To the reader: each result here is what a machine-learned model estimates the named functional would give, not a calculation or measurement. Some random noise has been added.

For the work of separation of Bi (0001) on WO₃ (1̄01) with 6.2 atoms of Cl per square nanometre trapped beneath the film (remark: this method failed a lab check: a work of adhesion's change between two substrates), estimated r2SCAN+rVV10 yields about 0.6 J/m^2.
This section concerns PbO (001) coated with Ru (0001), with 13.7 atoms/nm² of S at the boundary (remark: not checked against measurements), whose impurity-modified work of separation in estimated r²SCAN is 0.1 J/m^2.
The estimated r2SCAN+rVV10 data give the interfacial work of separation for Li₂O (111) coated with Pt (111), with 9.5 atoms/nm² of H at the boundary (remark: this method failed a lab check: a work of adhesion's change between two substrates) as 1.2 J/m^2.
This section concerns HfGeO₄ (001) coated with Cu (111), with 5.7e14 atoms/cm² of B at the boundary (remark: not checked against measurements), whose work of adhesion (energy per area to part the interface into relaxed surfaces, leaving the impurity where the energy is lower) in estimated r²SCAN is about 1.1 J/m^2.
The estimated r2SCAN+rVV10 value of the interfacial work of separation (both surfaces relaxed, impurity retained by the one that binds it more strongly) for the interface between Sb (0001) and LaGaO₃ (120) containing a sheet density of 6.1e14 Cl atoms per cm² (remark: this method failed a lab check: a work of adhesion's change between two substrates) is about 0.6 J/m^2.
The short answer is that the estimated r2SCAN+rVV10 interfacial work of separation (both surfaces relaxed, impurity retained by the one that binds it more strongly) for the interface between Ag (001) and TiN (110) containing an amount of Zr equivalent to 0.56 ML (remark: this method has passed no lab check, and failed one on pairs that react) is about 2.8 J/m^2.
The estimated r²SCAN result for the interfacial work of separation (both surfaces relaxed, impurity retained by the one that binds it more strongly) of the interface between Sb (0001) and β-gallia-type Al₂O₃ (100) containing an amount of C equivalent to 1 ML (remark: not checked against measurements) is about 0.1 J/m^2.
With the estimated r2SCAN+rVV10 functional, the work of separation (relaxed, with the impurity staying on whichever surface gives the lower energy) for an overlayer of Co (0001) on VB (111) with 5.7 atoms of H per square nanometre at the buried interface (remark: this method has passed no lab check, and failed one on pairs that react) works out to 3.91 J/m^2.
Entry for Pd (001) deposited over 7.0e14 O atoms per square centimetre on corundum-type Al₂O₃ (112̄0) (remark: not checked against measurements): estimated r²SCAN interfacial work of separation = 1.5 J/m^2.
Within estimated r2SCAN+rVV10, the work of separation after relaxation for the interface between Sb (0001) and Ta₂Si (101) containing a sheet density of 1.2e15 N atoms per cm² (remark: this method has passed no lab check, and failed one on pairs that react) comes to 0.5 J/m^2.
Estimated r²SCAN puts the relaxed work of separation (impurity left on the energetically preferred surface) for the Pt₃Sn (111)/S-terminated Ti₂SC (0001) interface after the addition of 13.0 atoms/nm² of B (remark: not checked against measurements) at 1.3 J/m^2.
In the estimated r²SCAN description of the Pt (001)/IrO₂ (110) stack with 1.3e15 B atoms per square centimetre between the layers (remark: not checked against measurements), the work of separation (relaxed separated slabs minus the joined interface, per unit area, with the impurity on its preferred side) is 2.8 J/m^2.
